A fitted model's guesses for known or invented materials (not first-principles results):

Task: estimate the ML-r²SCAN result for CaRhAu (Imma).
Answer: permittivity at 633 nm (ε1) -7.9

Q: What does ML-HSE06 give for K3Ba2EuBiSb2 (Amm2)?
A: The predicted least direct gap is 1.20 eV.

Task: estimate the ML-r²SCAN result for Ag₂PbSiS₄ (I222, #23) (300 K).
Answer: lattice thermal diffusivity 0.327 mm²/s

Q: What does ML-r²SCAN give for Ba₂NH (R-3m, #166) (300 K)?
A: The lattice thermal diffusivity is 1.52 mm²/s.